Surrogate-model predictions

ML-estimated r²SCAN+rVV10 predicts that Pm-3m ScAl3(100) on P6/mmm YSi2(10-11) has a W_sep of 1.8 J m⁻².
ML-estimated r²SCAN+rVV10 predicts that Ag (111) on Ir3Si4 (100) has a W_sep of 2.2 J m⁻².
ML-estimated r²SCAN+rVV10 gives P-3m1 TiTe2(0001) on Pm-3m Ca3PN(110) (remark: this method failed a lab check: work of separation) a W_sep of 0.9 J m⁻².
ML-estimated r²SCAN+rVV10 gives Ta2Ni (110) on Mg (0001) a W_sep of 2.9 J m⁻².
ML-estimated r²SCAN+rVV10 gives CsCl (110) on MgSiAs2 (001) a W_sep of 0.4 J m⁻².
ML-estimated r²SCAN+rVV10 predicts that Pm-3m PdCu3(110) on Pmmn Ag3Sn(100) has a W_sep of 2.6 J m⁻².
ML-estimated r²SCAN+rVV10 predicts that Fd-3m MgCu2(111) on P-3m1 PdTe2(0001) has a W_sep of 1.7 J m⁻².
ML-estimated r²SCAN+rVV10 predicts that Nb3Pt (111) on V3Sn (111) has a W_sep of 5.2 J m⁻².